- amorphous Tm0.6Al0.4O1.5 on GaN: ML-r2SCAN with hybrid band edges (remark: a learned potential made the glass; this method failed a lab check; 4f levels left out) CBO (Tm0.6Al0.4O1.5 relative to GaN) 1.83 eV
- ScRh2Ga3 (#63): ML-r2SCAN meta-GGA ω_p 4.36 eV
- AgAlH4·H2O (P21/c), (010) surface, from the bulk band edges: ML-r2SCAN+rVV10 IP 5.72 eV
- Zr3CoO(111) (#221): ML-r2SCAN+rVV10 electron work function 4.09 eV
- amorphous Sb3Te69Se28: ML-r2SCAN with HSE06's shift (remark: a learned potential made the glass; this method failed a lab check) estimated Tauc band gap 0.57 eV
- a-Ge22Si19Te37Se22 (at.%): ML-r2SCAN+rVV10 (remark: a learned potential made the glass) modulus of elasticity 20.2 GPa
- Sr4Si2O7F2 (P21/c): ML-r2SCAN+rVV10 estimated energy band gap 5.21 eV
- Pt2Rh2O7(100) (#227): ML-r2SCAN meta-GGA IP 5.38 eV
- YbAu2 (I4/mmm), (213) surface: ML-RPBE RPBE ΔE_ads(*H) -0.03 eV
- K3Hg8Ca3(112) (#71): ML-r2SCAN+rVV10 γ_surf 0.55 J/m²
- a-(La2O3)0.695(SiO2)0.305: an ML model of a learned potential mass density 5.62 g/cm^3
- Eu4Fe4As4HF3 (#129): ML-r2SCAN meta-GGA bulk modulus 68 GPa
- Ra3MoN4 (#61): ML-r2SCAN meta-GGA hole mass 5.2 m_e
- IF5 (#62): ML-HSE06 hybrid DFT estimated energy band gap 5.87 eV
- amorphous Ta51Nb26W23 oxide: ML-r2SCAN+rVV10 (remark: a learned potential made the glass) mass density 5.93 g/cm^3
- a-Si0.46Al0.38Y0.16O1.014N0.477: ML-r2SCAN+rVV10 (remark: a learned potential made the glass) modulus of elasticity 141 GPa
- perovskite YScO3(001)/orthorhombic BaCl2(100): ML-r2SCAN+rVV10 (remark: this method failed a lab check) work of interfacial separation 1.00 J/m²
- Na2SrPdF8 (#65): ML-r2SCAN+U hole mass 7.7 m_e
- amorphous Si44B36Ca20 oxide: ML-r2SCAN meta-GGA (remark: a learned potential made the glass) ε(0) 5.65
- Cu2GaSn3 (Pcca), (111) surface: ML-r2SCAN meta-GGA γ_surf 0.63 J/m²
- CaGaP(110) (#33): ML-r2SCAN meta-GGA γ_surf 0.76 J/m²
- Cu2Al6O11 (#2): ML-r2SCAN0 static dielectric constant κ 10.2
- CoSnF7 (#20): ML-r2SCAN+U orientation-averaged linear expansion coefficient α(300 K) 21.2 ppm/K
- rhombohedral BiAlO3(11-20)/monoclinic TaON(100) heterojunction: ML-r2SCAN+rVV10 with HSE06 band edges valence band offset ΔE_v (positive if lower in TaON) -0.75 eV
- NiZn–AlGaN2(000-1) interface: ML-r2SCAN with HSE06 band edges (remark: this method failed a lab check) Schottky barrier height for electrons 2.40 eV
- Al0.9375Ga0.0625As0.375Sb0.625/Al0.625Ga0.375As0.5625Sb0.4375 heterostructure, (001) orientation, at the in-plane lattice constant of GaSb: ML-HSE06+SOC (remark: this method failed a lab check) conduction band offset ΔE_c (positive if lower in Al0.9375Ga0.0625As0.375Sb0.625) -0.10 eV
- a-Si0.66Mg0.34O1.4N0.173: an ML model of a learned potential mass density 2.56 g/cm^3
- film of hexagonal Zr(0001) on hexagonal LiO(11-20), lattice match 3: ML-r2SCAN+rVV10 with HSE06 band edges (remark: this method failed a lab check) Schottky barrier height for electrons 1.22 eV
- Rb8Ge7BiH8 (#11): ML-r2SCAN meta-GGA estimated energy band gap 0.25 eV
- KTiGaO4(101) (#74), from the bulk band edges: ML-r2SCAN meta-GGA IP 4.58 eV
- Ba3Sb2P (#189): ML-r2SCAN and r2SCAN+rVV10 static dielectric constant κ 13.1
- BaScF5 (#15): ML-r2SCAN meta-GGA hole mass 10.5 m_e